Output of a DFT surrogate for possibly hypothetical materials (not simulated directly).

We ran ML-r²SCAN+rVV10 on the tetragonal CuMnAs(100)/cubic Xe(100) interface (remark: this method failed a lab check) and found that its work of separation is 0.2 J/m². We ran ML-r2SCAN on Ta2C (P3m1) (remark: without LO-TO splitting) and found that its highest zone-center phonon frequency is 681 cm-1. We ran ML-r²SCAN+rVV10 on the cubic SrMg(100)/tetragonal XeF$_2$(101) interface (remark: this method failed a lab check) and found that its work of separation is 5.2 J/m². When Ir(111) on WO3(−101) (monoclinic tungsten trioxide structure) is calculated with ML-r²SCAN+rVV10 with HSE06 band edges, the electron barrier is 0.1 eV. We ran ML-r²SCAN+rVV10 with HSE06 band edges on a Pt(110) contact to ZrS$_3$ monolayer (remark: this method failed a lab check) and found that its electron barrier is 0.4 eV. When glassy Ti$_{0.77}$Bi$_{0.23}$O$_{1.89}$ is calculated with ML-r2SCAN (remark: a learned potential made the glass), the static dielectric constant is 33. When CaYSi$_2$ (011) (P2/c) is calculated with ML-RPBE, the adsorption energy of CH3 by RPBE is 0.3 eV. When Be$_2$SnSiAs$_4$ (I$\bar{4}$2m) is calculated with ML-r2SCAN (remark: without LO-TO splitting), the highest zone-center phonon frequency is 556 cm-1. We ran ML-r2SCAN on glassy Si$_{0.54}$Mg$_{0.23}$Ta$_{0.23}$O$_{1.89}$ (remark: a learned potential made the glass) and found that its predicted gap with tail states is 3.9 eV. When ZnMnIn$_2$O$_6$ (R3) is calculated with ML-r²SCAN+U, the bulk modulus is 180 GPa. When a Te vacancy defect (Vac$_{Te}$) in Sr$_3$CdTe$_3$Se (P$\bar{3}$m1) is calculated with ML-DD-RSH-CAM (remark: further charges may be stable), the transition level above valence band (0/-1) is 2.6 eV. We ran ML-HSE06 on praseodymium orthoaluminate (10$\bar{1}$1) (P6$_3$/mmc) (from the bulk band edges) (remark: 4f levels left out) and found that its ionization energy is 5.7 eV. When glassy Si$_{0.88}$P$_{0.12}$O$_{2.06}$ is calculated with ML-r²SCAN+rVV10 (remark: a learned potential made the glass), the Young's modulus is 64 GPa. We ran ML-r2SCAN on HfY$_3$ (100) (Pm$\bar{3}$m) and found that its work function is 3.1 eV. When CaY$_2$Au$_6$ (P6/mmm) is calculated with ML-r2SCAN, the predicted band gap is 0.0 eV. We ran ML-r2SCAN on Ca$_4$AsTe$_2$Cl (I4/mmm) and found that its hole mass is 0.6 m_e.